| crystal | space group | case | method | result |
|---|---|---|---|---|
| WSi | P4/nmm | (001) surface | ML-DFT (r2SCAN) | adsorption energy of F by r2SCAN -1.05 eV |
| (10-12)-oriented ordered Hf0.25Ti0.75 surface | No. 191 | - | ML-DFT (r2SCAN) | adsorption energy of CO by r2SCAN -3.88 eV |